Surrogate-model predictions

When TaNi2(110) (I4/mmm) on CaAg(010) (Cmcm) is calculated with estimated r2SCAN+rVV10, the work of separation per unit area is 2.4 J m⁻².

We ran estimated r2SCAN+rVV10 on TaTe4(110) (P4/mcc) on Pt(100) (Fm-3m) and found that its work of separation per unit area is 2.1 J m⁻².

When CaAg(001) (Cmcm) on ZrRu(100) (Pm-3m) is calculated with estimated r2SCAN+rVV10, the work of separation per unit area is 2.9 J m⁻².

When ScSe(100) (Fm-3m) on NdSF(001) (P4/nmm) is calculated with estimated r2SCAN+rVV10 (remark: this method failed a lab check: work of separation), the work of separation per unit area is 1.5 J m⁻².